Q: What does ML-r2SCAN meta-GGA give for orthorhombic GeMo₂ (Pnma, orthorhombic)?
A: The volumetric mass density is 9.5 g cm⁻³.